formula & symmetry & method & width of the hyperbolic region [eV] \\
\hline
triclinic Au$_{2}$CdMn$_{2}$NiSr$_{2}$ & P1 & ML-r2SCAN+rVV10 & 0.00 \\
tetragonal AuLa$_{2}$NRu & P4/mmm & ML-r²SCAN & 0.00 \\
monoclinic GaRh$_{2}$Y$_{2}$ & C2/c & ML-r²SCAN & 0.00 \\
La2Y2Pt2Rh & P4/mmm & ML-r²SCAN & 0.00 \\
Ba2Y2Mg3 & C2/m & ML-r²SCAN & 0.00 \\
tetragonal Al$_{3}$Au$_{3}$Ba$_{3}$Mg$_{6}$Ni$_{2}$Zn & P4mm & ML-r²SCAN & 0.00 \\
Ca5Sc15Al8CrRh3 & Pbam & ML-r²SCAN & 0.00 \\
monoclinic Ni$_{2}$PdSn$_{4}$ & C2/m & ML-r²SCAN & 0.00 \\
monoclinic CNSc$_{4}$ & P2/m & ML-r²SCAN & 0.00 \\
NiInPtZn & I-4m2 & ML-r²SCAN & 0.00 \\
tetragonal Al$_{2}$Sc & I4$_{1}$/amd & ML-r²SCAN & 0.00 \\
SnAsSe4 & C2/m & ML-r2SCAN+rVV10 & 0.16 \\
Y4Ga5Si2 & P2/m & ML-r²SCAN & 0.00 \\
tetragonal La$_{3}$Ni$_{12}$Pt & P4/mmm & ML-r²SCAN & 0.00 \\
rhombohedral In$_{3}$SnSr$_{2}$V$_{4}$ & R$\bar{3}$ & ML-r²SCAN & 0.00 \\
monoclinic Au$_{8}$Ga$_{3}$ & C2/m & ML-r²SCAN & 0.00 \\
tetragonal Al$_{5}$Co$_{5}$Cu$_{4}$Pt$_{2}$ & I4/mcm & ML-r²SCAN & 0.00 \\
orthorhombic AlTi$_{5}$ & Ama2 & ML-r²SCAN & 0.00 \\
orthorhombic Ga$_{2}$InRu & Cmcm & ML-r²SCAN & 0.00 \\
monoclinic GeS$_{2}$Sc$_{4}$Si & P2/m & ML-r²SCAN & 0.00 \\
orthorhombic In$_{3}$Si$_{2}$Sr$_{3}$ & Cmcm & ML-r²SCAN & 0.11 \\
tetragonal Ba$_{2}$MgPt$_{4}$Zr$_{3}$ & P$\bar{4}$m2 & ML-r²SCAN & 0.00 \\
Zn6InGa12 & R-3m & ML-r²SCAN & 0.00 \\
orthorhombic titanium monoboride (TiB) & Cmcm & ML-r²SCAN & 0.00 \\